Estimated by a model fitted to DFT

formula	theory	remark	interface separation energy [J/m²]
C2/c niobium pentoxide (001) covered by P6̄2m Pt₂Ge(101̄0)	ML-estimated r²SCAN+rVV10	this method failed a lab check: work of separation	0.74
P4mm lead titanate (100) covered by P6/mmm ThNi₂(0001)	ML-estimated r²SCAN+rVV10	this method failed a lab check: work of separation	2.53
Fm3̄m rubidium selenide (110) covered by Pm3̄m barium stannate (110)	ML-estimated r²SCAN+rVV10	-	0.88
P63/mmc BaAgP(10-10) on P63mc BeO(11-20)	ML-estimated r²SCAN+rVV10	-	0.4